Estimated by a model fitted to DFT

## 4H-SiC, Ag on the C site paired with a Si vacancy defect
ML-estimated HSE06 results
complex binding energy ((Ag_C-Vac_Si)• from Ag_C• + Vac_Si×, positive if bound): 5.44 eV

## HfO2 in Pca21, Mo on Hf's site next to a vacancy of Hf
ML-HSE06 results
complex binding energy ((Mo_Hf-Vac_Hf)′′′′′′′′ from Mo_Hf′′′′ + Vac_Hf′′′′, positive if bound): -1.55 eV